Ti alloyed with Pd (T = 500 K) was studied in ML-r²SCAN, where its free energy of grain boundary segregation equals -0.33 eV.